ML-r2SCAN+rVV10 predicts that Cd3Sn3P4 [P-421m] has a magnetic moment of 0.000 μ_B/atom.

ML-DFT (r2SCAN) gives monoclinic Sr3ReO6 [C2/m] a magnetic moment of 0.031 μ_B/atom.

ML-DFT (r2SCAN) predicts that La3Ga2Ge4 [R3m] has a real part of the dielectric function at 633 nm of -1.2.

ML-hybrid DFT (HSE06) predicts that triclinic BaAl2SnS6 [P1] has an atomic volume of 25.1 Å^3/atom.

ML-HSE06+SOC predicts that the Al0.25Ga0.75As/Al0.875Ga0.125As interface, strained to GaAs (110) has a predicted Eg(Al0.25Ga0.75As) of 1.63 eV.

ML-r2SCAN+rVV10 gives triclinic KLiThCl6 [P1] a ΔHf (incl. SOC) of -2.39 eV/atom.

ML-DFT (r2SCAN) predicts that hexagonal Ca9C [P63/mmc] has an atomic volume of 38.7 Å^3/atom.

ML-r2SCAN+rVV10 predicts that tetragonal TiAl(001)/cubic Al(100) has a work function of TiAl minus that of Al of 0.29 eV.

ML-DFT (r2SCAN) predicts that orthorhombic HfTa2Ti3SiSb3Ru10 [Pmmm] has an ε″ (interband, 5 eV) of 13.4.

ML-DFT (r2SCAN) predicts that hexagonal ordered Hf2Co3Sb0.5As0.5P2 [P-6m2] has a ΔHf (incl. SOC) of -0.82 eV/atom.

ML-DFT (r2SCAN) gives monoclinic ordered Rb2Mg0.25Zn0.75I4 [P21/c] a magnetic moment of 0.000 μ_B/atom.

ML-DFT (r2SCAN) gives monoclinic NiFe5 [Cm] a ρ0λ product of 8.8 ×10⁻¹⁶ Ω m².

ML-r2SCAN+rVV10 predicts that orthorhombic Ba9Te16Pb3W2 [Cmcm] has a predicted Eg (direct) of 1.03 eV.

ML-r2SCAN+rVV10 gives Ca6Sb2PN [P63/mmc] a ⟨ωph⟩ of 189 cm^-1.

ML-r2SCAN+U gives monoclinic TaMoO4 [C2/c] (at 300 K) a median mean free path Λ of thermal energy carriers of 54 nm.

ML-hybrid DFT (HSE06) gives Mn3TaTe3S [P21] an optical reflectivity at photon energies below Eg of 0.255.